Estimates for ideal, clean interfaces

surrogate r²SCAN+rVV10 gives MgCu2 (111) deposited on V (110) an ideal work of separation of 4.02 J/m^2.

surrogate r²SCAN+rVV10 predicts that P63/mmc AuSn(10-10) on P63/mmc Nd(0001) has an ideal work of separation of 2.41 J/m^2.

surrogate r²SCAN+rVV10 predicts that LaMg3 (100) deposited on GeSe (001) (remark: this method failed a lab check: work of separation) has an ideal work of separation of 1.7 J/m^2.

surrogate r²SCAN+rVV10 gives W5Si3 (100) deposited on Ag2BaGeS4 (001) (remark: this method failed a lab check: work of separation) an ideal work of separation of 1.44 J/m^2.